Neural-network predictions for materials that may not exist.

We ran ML-r²SCAN+rVV10 on amorphous In39Zn21Al21Mg19 oxide (remark: a learned potential made the glass) and found that its elastic modulus (E) is 112 GPa.
We ran ML-r²SCAN+rVV10 on glassy InSbTeSe (atomic ratio In:Sb:Te:Se = 35:22:24:19) (remark: a learned potential made the glass) and found that its elastic modulus (E) is 31.1 GPa.
When glassy MgSiBC (atomic ratio Mg:Si:B:C = 26:44:22:8, mass density 1.727 g cm⁻³) is calculated with ML-r²SCAN+rVV10 (remark: a learned potential made the glass), the elastic modulus (E) is 69 GPa.
When amorphous Ni65Al35 oxynitride with 26% N is calculated with ML-r²SCAN+rVV10 (remark: a learned potential made the glass), the elastic modulus (E) is 128 GPa.
When amorphous Si56C31H13 at 2.327 g/cm³ is calculated with ML-r²SCAN+rVV10 (remark: a learned potential made the glass), the elastic modulus (E) is 145 GPa.
We ran ML-r²SCAN+rVV10 on amorphous Si55Te39Ta6 oxide (remark: a learned potential made the glass) and found that its elastic modulus (E) is 57 GPa.
We ran ML-r²SCAN+rVV10 on glassy SiBN:H (8 at.% Si, 71 at.% B, 12 at.% N and 9 at.% H, mass density 3.455 g cm⁻³) (remark: a learned potential made the glass) and found that its elastic modulus (E) is 595 GPa.
When glassy Ta17.12Sc10.99Hf3.55Si0.65O67.69 is calculated with ML-r²SCAN+rVV10 (remark: a learned potential made the glass), the elastic modulus (E) is 112 GPa.
We ran ML-DFT (r2SCAN) on non-crystalline FeMoHfP (atomic ratio Fe:Mo:Hf:P = 65:8:5:22) (remark: a learned potential made the glass; the modulus is about 15% above a fully relaxed glass's) and found that its elastic modulus (E) is 149 GPa.
We ran ML-r²SCAN+rVV10 on glassy Hf21.1Lu14.7O64.2 (remark: a learned potential made the glass) and found that its elastic modulus (E) is 137 GPa.
When amorphous Co57B37Mo6 is calculated with ML-DFT (r2SCAN) (remark: a learned potential made the glass; the modulus is about 15% above a fully relaxed glass's), the elastic modulus (E) is 223 GPa.
When Co71Ba22B7 amorphous alloy (at.%) is calculated with ML-DFT (r2SCAN) (remark: a learned potential made the glass; the modulus is about 15% above a fully relaxed glass's), the elastic modulus (E) is 48.2 GPa.
We ran ML-DFT (r2SCAN) on non-crystalline CuTaB (atomic ratio Cu:Ta:B = 62:11:27) (remark: a learned potential made the glass; the modulus is about 15% above a fully relaxed glass's) and found that its elastic modulus (E) is 135 GPa.
We ran ML-DFT (r2SCAN) on non-crystalline NiSiBP (atomic ratio Ni:Si:B:P = 73:11:11:5) (remark: a learned potential made the glass; the modulus is about 15% above a fully relaxed glass's) and found that its elastic modulus (E) is 129 GPa.
When amorphous Co54Mg46 is calculated with ML-DFT (r2SCAN) (remark: a learned potential made the glass; the modulus is about 15% above a fully relaxed glass's), the elastic modulus (E) is 81 GPa.
When glassy Y36.2Si9.1O19.1N35.6 is calculated with ML-r²SCAN+rVV10 (remark: a learned potential made the glass), the elastic modulus (E) is 117 GPa.
When amorphous Sb23Sn6Se71 is calculated with ML-r²SCAN+rVV10 (remark: a learned potential made the glass), the elastic modulus (E) is 18.9 GPa.
When amorphous Ni62Ti38 oxide is calculated with ML-r²SCAN+rVV10 (remark: a learned potential made the glass), the elastic modulus (E) is 117 GPa.
We ran ML-r²SCAN+rVV10 on amorphous Si80Co20 oxynitride with 15% N (remark: a learned potential made the glass) and found that its elastic modulus (E) is 86 GPa.
When glassy Ta16.4Sr14.9Y3.3Al1.8O63.6 is calculated with ML-r²SCAN+rVV10 (remark: a learned potential made the glass), the elastic modulus (E) is 73 GPa.
When glassy Sn22Ge10Zr1.3O66.7 is calculated with ML-r²SCAN+rVV10 (remark: a learned potential made the glass), the elastic modulus (E) is 108 GPa.
We ran ML-DFT (r2SCAN) on non-crystalline AlKSi (atomic ratio Al:K:Si = 41:24:35) (remark: a learned potential made the glass; the modulus is about 15% above a fully relaxed glass's) and found that its elastic modulus (E) is 43.8 GPa.
When glassy In16.4Sn10.6Si6.9Ga2.6O63.5 is calculated with ML-r²SCAN+rVV10 (remark: a learned potential made the glass), the elastic modulus (E) is 104 GPa.
We ran ML-r²SCAN+rVV10 on amorphous Ta98Ti2 oxide (remark: a learned potential made the glass) and found that its elastic modulus (E) is 93 GPa.